Neural-network predictions for known or invented materials (not calculations):

ML-r2SCAN gives the tetragonal CaCo2As2(001) surface [P4/nmm, No. 129] an E_surf of 1.04 J/m².
ML-r2SCAN predicts that the orthorhombic CoPd(100) surface [Pmma, No. 51] has an E_surf of 1.72 J/m².
ML-r2SCAN gives the orthorhombic Ba2InGe(015) surface [Amm2, No. 38] an E_surf of 0.50 J/m².
ML-r2SCAN gives the monoclinic Ba5Se7(20-1) surface [C2/m, No. 12] an E_surf of 0.32 J/m².
ML-r2SCAN+rVV10 gives the hexagonal HfTiBiAs(11-22) surface [P-6m2, No. 187] an E_surf of 1.37 J/m².
ML-r2SCAN gives the tetragonal FeRh5As(001) surface [P4/mmm, No. 123] an E_surf of 1.63 J/m².
ML-r2SCAN gives the tetragonal KAcNb2O7(112) surface [P4/mmm, No. 123] an E_surf of 0.87 J/m².
ML-r2SCAN predicts that the triclinic YCo9P9(110) surface [P-1, No. 2] has an E_surf of 1.39 J/m².
ML-r2SCAN+rVV10 gives the cubic In3Se4(331) surface [P-43m, No. 215] an E_surf of 0.22 J/m².
ML-r2SCAN gives the cubic Ni3Pt(331) surface [Fm-3m, No. 225] an E_surf of 2.17 J/m².
ML-r2SCAN predicts that the monoclinic OsPtP4(102) surface [P2_1/c, No. 14] has an E_surf of 1.76 J/m².
ML-r2SCAN predicts that the (010) surface of Y2Pt [Pnma] has an E_surf of 1.13 J/m².
ML-r2SCAN gives the (010) surface of NaAlTi3O8 [Cm] an E_surf of 1.08 J/m².
ML-r2SCAN predicts that the triclinic Li2CdIn4Se8(01-1) surface [P1, No. 1] has an E_surf of 0.46 J/m².
ML-r2SCAN+rVV10 gives the monoclinic Mg4BaSe5(101) surface [C2/m, No. 12] an E_surf of 0.44 J/m².
ML-r2SCAN gives the (10-11) surface of Y4SnCu2Mn [R-3m] an E_surf of 1.21 J/m².